Estimated by a model fitted to DFT

Compound; Functional; Remark; Work of separation [J/m²]
Pm-3m TmAu(110) on Fm-3m NaBr(100); surrogate r2SCAN+rVV10; this method failed a lab check: work of separation; 0.51
P-31c Ti3O(0001) on Fm-3m K2O(111); surrogate r2SCAN+rVV10; this method failed a lab check: work of separation; 0.6
Ta2C (01−12) (anti-CdI2 structure)–Re (0001) interface; surrogate r2SCAN+rVV10; this method has passed no lab check, and failed one on pairs that react; 4.36
L21 Co2FeAl (110) on top of cubic Ge (110); surrogate r2SCAN+rVV10; this method failed a lab check: work of separation; 2.99
β-Ba2TiO4 (010) on top of 4H SiC (0001)A; surrogate r2SCAN+rVV10; -; 1.69
Pm-3m HoRh(110) on Fm-3m Ag(110); surrogate r2SCAN+rVV10; -; 2.32
Pbam Y4C5(010) on I41/amd TiO2(101); surrogate r2SCAN+rVV10; this method failed a lab check: work of separation; 2.31
monoclinic Sr2Ru3O10 (10-1) on top of orthorhombic Sb2S3 (100); surrogate r2SCAN+rVV10; this method failed a lab check: work of separation; 0.51
tetragonal PdHg (101) on top of MAX-phase Ti2AlN (0001); surrogate r2SCAN+rVV10; -; 3.87
P42/mnm CoF2(110) on Fm-3m KCl(110); surrogate r2SCAN+rVV10; -; 0.48
CrB-type TaB (010) on top of tetragonal PdS (001); surrogate r2SCAN+rVV10; this method failed a lab check: work of separation; 4.44
monoclinic ZrTe3 (10-1) on top of chalcopyrite CaGeN2 (110); surrogate r2SCAN+rVV10; this method failed a lab check: work of separation; 0.94